a-Zn₀.₅₉Al₀.₂₂Ge₀.₁₁In₀.₀₈O₁.₂₆
functional: ML-r2SCAN+rVV10
remark: a learned potential made the glass
density: 4.96 g cm⁻³

amorphous Ag₈₇Sb₁₃ alloy
functional: ML-r2SCAN+rVV10
remark: a learned potential made the glass
density: 8.69 g cm⁻³

a-Si₀.₅₇Mg₀.₄P₀.₀₃O₁.₆₁₅
functional: ML-r2SCAN+rVV10
remark: a learned potential made the glass
density: 2.63 g cm⁻³

a-La₀.₅₄Ge₀.₄₆OxNy (N/(N+O) = 0.5)
functional: ML-r2SCAN+rVV10
remark: a learned potential made the glass
density: 5.79 g cm⁻³

amorphous La56S31Ti13 oxide
functional: ML-r2SCAN+rVV10
remark: a learned potential made the glass
density: 5.07 g cm⁻³

amorphous B86Y8Mg6 oxide
functional: ML-r2SCAN+rVV10
remark: a learned potential made the glass
density: 2.39 g cm⁻³

a-Hf₀.₄₂Ta₀.₂₆Zr₀.₂₄Sr₀.₀₈O₂.₀₅
functional: ML-r2SCAN+rVV10
remark: a learned potential made the glass
density: 7.73 g cm⁻³

a-Al₂₆Ge₃₅Se₃₉
functional: ML-r2SCAN+rVV10
remark: a learned potential made the glass
density: 4.33 g cm⁻³

a-Ge₁₀S₂₁Se₆₉
functional: ML-r2SCAN+rVV10
remark: a learned potential made the glass
density: 3.75 g cm⁻³

amorphous Si54Al20B17Co9 oxide
functional: ML-r2SCAN+rVV10
remark: a learned potential made the glass
density: 2.41 g cm⁻³

AlLaSiO$_{x}$ glass (Al:La:Si = 72:16:12)
functional: ML-r2SCAN+rVV10
remark: a learned potential made the glass
density: 3.71 g cm⁻³

amorphous Sn37Ge23Li21Ni19 oxide
functional: ML-r2SCAN+rVV10
remark: a learned potential made the glass
density: 5.33 g cm⁻³

amorphous Zr57P43 oxide
functional: ML-r2SCAN+rVV10
remark: a learned potential made the glass
density: 4.02 g cm⁻³

amorphous Co₅₁Fe₂₅Mn₂₄ alloy
functional: ML-DFT (r2SCAN)
remark: a learned potential made the glass
density: 7.87 g cm⁻³

amorphous Al₅B₁₂W₈₃ alloy
functional: ML-DFT (r2SCAN)
remark: a learned potential made the glass
density: 16.65 g cm⁻³

amorphous Ga59Nb25W16 oxide
functional: ML-r2SCAN+rVV10
remark: a learned potential made the glass
density: 4.97 g cm⁻³

a-Zn₀.₇₉Si₀.₁₁W₀.₁O₁.₃₁
functional: ML-r2SCAN+rVV10
remark: a learned potential made the glass
density: 5.49 g cm⁻³

amorphous Te52Nb33Pb15 oxide
functional: ML-r2SCAN+rVV10
remark: a learned potential made the glass
density: 5.60 g cm⁻³

amorphous Co51B38Fe7Hf4
functional: ML-DFT (r2SCAN)
remark: a learned potential made the glass
density: 8.28 g cm⁻³

a-Ag₄₁Ga₈Te₅₁
functional: ML-r2SCAN+rVV10
remark: a learned potential made the glass
density: 6.96 g cm⁻³

a-Al₀.₅₅Si₀.₄₅O₁.₇₂₅
functional: ML-r2SCAN+rVV10
remark: a learned potential made the glass
density: 2.66 g cm⁻³

a-Ge₆Sb₁₉Se₆₁Si₁₄
functional: ML-r2SCAN+rVV10
remark: a learned potential made the glass
density: 4.30 g cm⁻³

amorphous Hf51Si38La11 oxide
functional: ML-r2SCAN+rVV10
remark: a learned potential made the glass
density: 6.30 g cm⁻³

a-Hf₀.₈₂Ge₀.₁Si₀.₀₈OxNy (N/(N+O) = 0.5)
functional: ML-r2SCAN+rVV10
remark: a learned potential made the glass
density: 9.13 g cm⁻³